Estimated by a model fitted to DFT

ML-predicted HSE06 predicts that a Mn–O defect pair (Mn_{Si}–O_{i}) in 3C-SiC (remark: shallow levels aren't counted) has a (0/-1) level relative to the valence band maximum of 1.58 eV.

ML-estimated HSE06 gives a Ba–N defect pair (Ba_{Hf}–N_{i}) in polar orthorhombic HfO2 (Pca21, no. 29) (remark: shallow levels aren't counted) a (+1/0) level relative to the valence band maximum of 1.72 eV.

ML-HSE06 predicts that Se on S's site next to interstitial C in 2H-WS2 (P63/mmc) (remark: shallow levels aren't counted) has a (0/-1) level relative to the valence band maximum of 1.37 eV.

estimated HSE06 gives a La–Sn defect pair (La_{Al}–Sn_{Al}) in α-Al2O3 (R-3c, no. 167) (remark: shallow levels aren't counted) a (+2/+1) level relative to the valence band maximum of 0.47 eV.

surrogate HSE06 predicts that an As–Mo defect pair (As_{Zn}–Mo_{Zn}) in wurtzite ZnO (remark: shallow levels aren't counted) has a (+5/+4) level relative to the valence band maximum of 0.53 eV.

estimated HSE06 gives a C–Sr defect pair (C_{Si}–Sr_{Si}) in alpha-quartz SiO2 (P3221, no. 154) (remark: shallow levels aren't counted) a (+2/+1) level relative to the valence band maximum of 0.61 eV.

ML-estimated HSE06 predicts that a Br–W defect pair (Br_{O}–W_{Al}) in rhombohedral perovskite LaAlO3 (remark: shallow levels aren't counted) has a (+4/+3) level relative to the valence band maximum of 2.74 eV.

ML-HSE06 predicts that an Al–Co defect pair (Al_{Ga}–Co_{i}) in wurtzite GaN (remark: shallow levels aren't counted) has a (+2/+1) level relative to the valence band maximum of 1.34 eV.

estimated HSE06 gives a K–vacancy defect pair (K_{Zr}–V_{Hf}) in HfZrO4 (Pc, no. 7) (an ordered alloy) (remark: shallow levels aren't counted) a (-1/-2) level relative to the valence band maximum of 1.77 eV.

surrogate HSE06 gives a Cl–Ge defect pair (Cl_{C}–Ge_{C}) in cubic diamond (C) (remark: shallow levels aren't counted) a (+2/+1) level relative to the valence band maximum of 2.04 eV.

ML-HSE06 predicts that a Li–Nb defect pair (Li_{Be}–Nb_{Be}) in wurtzite BeO (remark: shallow levels aren't counted) has a (-1/-2) level relative to the valence band maximum of 8.12 eV.

ML-predicted HSE06 gives Al on Sc's site next to Te on O's site in cubic Sc2O3 (Ia-3) (remark: shallow levels aren't counted) a (+6/+4) level relative to the valence band maximum of 0.01 eV.

ML-estimated HSE06 gives Lu on In's site next to Mg on In's site in bixbyite In2O3 (Ia-3) (remark: shallow levels aren't counted) a (+1/0) level relative to the valence band maximum of 0.45 eV.

ML-HSE06 predicts that Ag on Sn's site next to Zr on Sn's site in rutile SnO2 (P42/mnm) (remark: shallow levels aren't counted) has a (-1/-2) level relative to the valence band maximum of 1.53 eV.

surrogate HSE06 gives a N–N defect pair (N_{O}–N_{O}) in ceria (CeO2) (remark: shallow levels aren't counted) a (+4/+3) level relative to the valence band maximum of 1.85 eV.

surrogate HSE06 predicts that a Fe–S defect pair (Fe_{In}–S_{P}) in ZB InP (remark: shallow levels aren't counted) has a (+1/0) level relative to the valence band maximum of 0.22 eV.

surrogate HSE06 predicts that a P–Mn defect pair (P_{S}–Mn_{i}) in 2H-MoS2 (remark: shallow levels aren't counted) has a (+1/0) level relative to the valence band maximum of 1.19 eV.